Calculated results with some random noise added

[approximate HSE06] 3C-SiC, C on Si's site next to C on Si's site: fixed-charge binding energy (q = +1) = 0.89 eV
[approximate HSE06] monoclinic HfO2, C_O-Sr_Hf pair (remark: C_O–Sr_Hf(+4) may not be converged): transition level above valence band (+4/+2) = 2.85 eV
[approximate HSE06] theta-Al2O3, gallium on the aluminum site next to gallium at an aluminum site: binding energy (positive if they attract) (Ga_Al(0) + Ga_Al(0) → Ga_Al–Ga_Al(0)) = 0.07 eV